Output of a DFT surrogate for known or invented materials (not simulated directly):

V8Mo3 (C2/m, No. 12), (110) surface plane by ML-r2SCAN+rVV10 -> surface energy γ 3.3 J/m2
GaSb0.4375As0.5625/Al0.8125Ga0.1875As0.5625P0.4375, coherently strained to (001)-oriented GaAs by ML-HSE06 + SOC (remark: this method failed a lab check) -> conduction band step from GaAs0.5625Sb0.4375 to Al0.8125Ga0.1875As0.5625P0.4375 -0.2 eV
W3S2O4 (Cm, No. 8) by ML-G0W0 with spin-orbit coupling -> estimated bandgap 1.9 eV
carbon (P6_3/mmc, No. 194), dilute solid solution of titanium by ML-r2SCAN+rVV10 -> solution energy relative to the elemental solute 4.5 eV
germanium (P6_3/mmc, No. 194), dilute solid solution of tin by ML-r2SCAN meta-GGA -> solution energy relative to the elemental solute 0.7 eV
platinum diselenide (R-3m, No. 166), Bi substitutional on Se by ML-r2SCAN+rVV10 with HSE06 band edges (remark: further charges may be stable) -> (0/-1) thermodynamic transition level above the valence band edge 0.3 eV
amorphous Co63Hf16Mo8W13 by ML-r2SCAN meta-GGA (remark: a learned potential made the glass; the modulus is about 15% above a fully relaxed glass's) -> E-modulus 154 GPa
Fe55B16Ta29 metallic glass by ML-r2SCAN meta-GGA (remark: a learned potential made the glass; the modulus is about 15% above a fully relaxed glass's) -> E-modulus 171 GPa
Ta6Al5V5Sn (I4/mmm), (112) surface by ML-r2SCAN meta-GGA -> surface energy γ 2.2 J/m2
RbO(001) [Immm]/SnO2(101) [P4_2/mnm] heterointerface by ML-r2SCAN+rVV10 with HSE06 band edges -> valence band step from SnO2 to RbO 2.4 eV
NaGa4Ge (Pmn2_1, No. 31) by ML-r2SCAN+rVV10 -> modulus of elasticity in shear 22 GPa
arsenic pentoxide (P2_12_12_1, No. 19) by ML-r2SCAN meta-GGA -> static εr 9
SiO2/HfO2 (amorphous, oxide dipole layer with Dy/Lu = 75/25) by ML-r2SCAN meta-GGA (remark: a learned potential made the glass; this method failed a lab check; the HfO2 is largely crystalline) -> ΔVt -0.35 V
Sm2MgO4 (Pnma, No. 62) by ML-r2SCAN meta-GGA -> K0 107 GPa
YTa3C3 (Pccn, No. 56) by ML-r2SCAN meta-GGA -> mean linear CTE at room temperature 5 ×10⁻⁶ K⁻¹
amorphous 51.3HfO2–44TiO2–4.7Al2O3 (mol%) by ML-r2SCAN+rVV10 (remark: a learned potential made the glass) -> mass density ρm 6.8 g cm⁻³
strontium hexafluorotitanate (R-3, No. 148) by ML-r2SCAN meta-GGA -> electronic contribution to the dielectric constant from r2SCAN 2.1
a-Hf0.44Zr0.43La0.13O0.774N0.774 by ML-r2SCAN+rVV10 (remark: a learned potential made the glass) -> formation energy E_f -2.7 eV per atom
amorphous 77Bi2O3–23TiO2 (mol%) by ML-r2SCAN with HSE06's shift (remark: a learned potential made the glass; this method failed a lab check) -> estimated Eg (Tauc) 3.1 eV
FeCr3Te6 (P-31c) by ML-r2SCAN meta-GGA -> ΔEf -0.3 eV per atom
Pt3B7O13Br (F-43c, No. 219) by ML-HSE06 hybrid DFT -> ΔEf -1.9 eV per atom
MgZrF6 (P21/c) by ML-r2SCAN meta-GGA -> effective mass of holes 12 m0
P42/mnm V8N(210) on P21/m ZrSe3(001) by ML-r2SCAN+rVV10 with HSE06 band edges (remark: this method failed a lab check) -> Schottky barrier Φn 0.0 eV
FrCaBiCl6 (P312, No. 149) by ML-r2SCAN+rVV10 -> average electron effective mass 1.6 m0
CuOsO3 (F-43m), neutral O vacancy, O-rich by ML-r2SCAN meta-GGA -> energy of formation 3.2 eV
a-C46Se48H6 (2.660 g/cm3) by ML-r2SCAN+rVV10 (remark: a learned potential made the glass) -> E-modulus 91 GPa
amorphous 67.9SiO2–23.5La2O3–8.6MgO (mol%) by an ML model of a learned potential -> ρ_mass 4.1 g cm⁻³
Ca2AuGe3 (Fmmm, No. 69), (001) surface plane by ML-r2SCAN meta-GGA -> surface energy γ 1.0 J/m2
SnH2C8O8F12 (P-1, No. 2) by ML-r2SCAN+U+rVV10 -> average electron effective mass 7 m0
ordered SiSe0.0625S1.9375 (C2, No. 5), (011) surface plane, from the bulk band edges by ML-r2SCAN+rVV10 -> ionization potential 6.7 eV
a-HfO2–CoIr interface, interfacial oxygen 4.5 nm⁻² by ML-r2SCAN meta-GGA (remark: a learned potential made the glass; this method failed a lab check) -> EWF 5.3 eV
a-Ge22Se27Te51 by ML-r2SCAN+rVV10 (remark: a learned potential made the glass) -> formation energy E_f 0.0 eV per atom